The palladium–lanthanum anti-site defect pair in hexagonal LaPdSe (P63/mmc) (charge: 0) was studied in ML-r²SCAN, where its E_f (close antisite pair) equals 4.81 eV.